formula	functional	remark	result
β-AlIn₀.₂₅Ga₀.₇₅O₃/β-Ga₂O₃ interface, strained to β-Al₁.₅Ga₀.₅O₃ (010)	an ML model of a dielectric-dependent hybrid with spin–orbit coupling	this method failed a lab check	VBO (β-AlIn₀.₂₅Ga₀.₇₅O₃ − β-Ga₂O₃) -0.03 eV
Sr₀.₅Pb₀.₅HfO₃/Sr₀.₅Ca₀.₅Hf₀.₂₅Sn₀.₇₅O₃ interface, strained to PbHf₀.₂₅Sn₀.₇₅O₃ (001)	an ML model of a dielectric-dependent hybrid with spin–orbit coupling	this method failed a lab check	VBO (Sr₀.₅Pb₀.₅HfO₃ − Sr₀.₅Ca₀.₅Hf₀.₂₅Sn₀.₇₅O₃) 1.37 eV
CaSnO₃/LaAl₀.₅Sc₀.₅O₃ interface, strained to KTa₀.₅Sb₀.₅O₃ (001)	an ML model of a dielectric-dependent hybrid with spin–orbit coupling	this method failed a lab check	VBO (CaSnO₃ − LaAl₀.₅Sc₀.₅O₃) -0.77 eV
β-Al₁.₅In₀.₅O₃/β-Al₀.₇₅In₀.₅Ga₀.₇₅O₃ interface, strained to β-Al₀.₇₅Ga₁.₂₅O₃ (001)	an ML model of a dielectric-dependent hybrid with spin–orbit coupling	this method failed a lab check	VBO (β-Al₁.₅In₀.₅O₃ − β-Al₀.₇₅In₀.₅Ga₀.₇₅O₃) -0.37 eV
KSbO₃/PbTiO₃ interface, strained to K₀.₅Ag₀.₅TaO₃ (001)	an ML model of a dielectric-dependent hybrid with spin–orbit coupling	this method failed a lab check	VBO (KSbO₃ − PbTiO₃) -1.46 eV
β-In0.25Ga1.75O3/β-Al0.5In0.5GaO3 on β-Al0.75In0.25GaO3(001)	an ML model of a dielectric-dependent hybrid with spin–orbit coupling	this method failed a lab check	VBO (β-In₀.₂₅Ga₁.₇₅O₃ − β-Al₀.₅In₀.₅GaO₃) -0.23 eV
β-Al₀.₅Ga₁.₅O₃/β-Al₀.₇₅In₀.₂₅GaO₃ interface, strained to β-AlIn₀.₅Ga₀.₅O₃ (010)	an ML model of a dielectric-dependent hybrid with spin–orbit coupling	this method failed a lab check	VBO (β-Al₀.₅Ga₁.₅O₃ − β-Al₀.₇₅In₀.₂₅GaO₃) 0.07 eV
SrSnO3/K0.5Ag0.5Ta0.25Nb0.75O3 on BaSn0.5Ti0.5O3(001)	an ML model of a dielectric-dependent hybrid with spin–orbit coupling	this method failed a lab check	VBO (SrSnO₃ − K₀.₅Ag₀.₅Ta₀.₂₅Nb₀.₇₅O₃) -0.91 eV
Ba₀.₅Pb₀.₅Ti₀.₇₅Ge₀.₂₅O₃/Ba₀.₅Pb₀.₅SnO₃ interface, strained to Ba₀.₅Pb₀.₅Zr₀.₅Ge₀.₅O₃ (001)	an ML model of a dielectric-dependent hybrid with spin–orbit coupling	this method failed a lab check	VBO (Ba₀.₅Pb₀.₅Ti₀.₇₅Ge₀.₂₅O₃ − Ba₀.₅Pb₀.₅SnO₃) 0.70 eV
PbZr₀.₅Ti₀.₅O₃/AgNbO₃ interface, strained to PbSnO₃ (001)	an ML model of a dielectric-dependent hybrid with spin–orbit coupling	this method failed a lab check	VBO (PbZr₀.₅Ti₀.₅O₃ − AgNbO₃) 0.07 eV
SrZrO₃/SrSnO₃ interface, strained to Ba₀.₅Ca₀.₅HfO₃ (001)	an ML model of a dielectric-dependent hybrid with spin–orbit coupling	this method failed a lab check	VBO (SrZrO₃ − SrSnO₃) 0.08 eV
β-Al₁.₅In₀.₂₅Ga₀.₂₅O₃/β-Al₀.₇₅Ga₁.₂₅O₃ interface, strained to β-AlGaO₃ (−201)	an ML model of a dielectric-dependent hybrid with spin–orbit coupling	this method failed a lab check	VBO (β-Al₁.₅In₀.₂₅Ga₀.₂₅O₃ − β-Al₀.₇₅Ga₁.₂₅O₃) 0.01 eV
NaTaO₃/PbGeO₃ interface, strained to NdGaO₃ (001)	an ML model of a dielectric-dependent hybrid with spin–orbit coupling	this method failed a lab check	VBO (NaTaO₃ − PbGeO₃) -1.29 eV
KTa0.25Sb0.75O3/K0.5Ag0.5NbO3 on CaZrO3(001)	an ML model of a dielectric-dependent hybrid with spin–orbit coupling	this method failed a lab check	VBO (KTa₀.₂₅Sb₀.₇₅O₃ − K₀.₅Ag₀.₅NbO₃) -0.82 eV
β-Ga2O3/β-Al0.75In0.5Ga0.75O3 on β-Al0.75Ga1.25O3(−201)	an ML model of a dielectric-dependent hybrid with spin–orbit coupling	this method failed a lab check	VBO (β-Ga₂O₃ − β-Al₀.₇₅In₀.₅Ga₀.₇₅O₃) -0.36 eV
β-Al₁.₅Ga₀.₅O₃/β-Ga₂O₃ interface, strained to β-Ga₂O₃ (010)	an ML model of a dielectric-dependent hybrid with spin–orbit coupling	this method failed a lab check	VBO (β-Al₁.₅Ga₀.₅O₃ − β-Ga₂O₃) -0.12 eV